Rough figures, taken from calculations and perturbed at random

approximate HSE06 run on α-quartz SiO2, first-neighbour pair formed by a vacancy left by a missing O atom and C on the Si sublattice (remark: C_Si–v_O(0) may not be converged; C_Si–v_O(0) has rearranged away from the named sites) finished: binding energy (positive if they attract) (between neutral defects) = 0.96 eV
approximate HSE06 run on polar orthorhombic HfO2, Sr in place of one Hf atom next to Y replacing a Hf atom (remark: the host may rearrange around Sr_Hf–Y_Hf(+2); the host may rearrange around Sr_Hf(+2)) finished: energy released by the reaction Sr_Hf(+2) + Y_Hf(0) → Sr_Hf–Y_Hf(+2) = 0.48 eV
approximate HSE06 run on wurtzite GaN (P63mc), single F atom replacing N as a nearest neighbour of a single H interstitial finished: energy gain upon F_N(0) + H_i(+1) → F_N–H_i(+1) = 1.92 eV
approximate HSE06 run on zinc-blende GaAs, Ga on the As site next to Te on the As site finished: binding energy (positive if they attract) (between neutral defects) = 1.24 eV
approximate HSE06 run on monoclinic ZrO2 (P21/c), Ge at a site normally held by Zr paired with substitutional Al on the Zr site at nearest-neighbour distance finished: binding energy (positive if they attract) (Al_Zr(-1) + Ge_Zr(-2) → Al_Zr–Ge_Zr(-3)) = -0.21 eV
approximate HSE06 run on 4H-SiC, Si monovacancy as a nearest neighbour of Ga on the Si sublattice (remark: Ga_Si–v_Si(0) can rearrange into a lower defect; Ga_Si–v_Si can rearrange into a lower defect; v_Si can rearrange into a lower defect) finished: energy gain upon Ga_Si(0) + v_Si(0) → Ga_Si–v_Si(0) = 0.57 eV
approximate HSE06 run on c-BN, Mg on B's site next to a vacancy of B (remark: Mg_B–v_B can rearrange into a lower defect) finished: complex binding energy, Mg_B(-1) + v_B(-1) → Mg_B–v_B(-2) = -0.13 eV
approximate HSE06 run on wurtzite AlN, Ca_Al substitution next to a Hf_Al substitution finished: binding energy (positive if they attract) (Fermi level at the conduction band's bottom) = -0.01 eV
approximate HSE06 run on Hf0.5Zr0.5O2 in hafnia's polar orthorhombic form, with Hf and Zr in alternate (001) planes, 1NN complex of Ga on the Hf sublattice with the La-on-Zr substitution (remark: some electrons of Ga_Hf–La_Zr(-4) may be the host's own; the host may rearrange around Ga_Hf–La_Zr(-4); some electrons of Ga_Hf(-3) may be the host's own; the host may rearrange around Ga_Hf(-3)) finished: binding energy (positive if they attract) (Ga_Hf(-3) + La_Zr(-1) → Ga_Hf–La_Zr(-4)) = 0.24 eV
approximate HSE06 run on corundum (Al2O3), Ge on Al's site next to Ge on Al's site finished: pair binding energy (Ge_Al(-1) + Ge_Al(+1) → Ge_Al–Ge_Al(0)) = 0.7 eV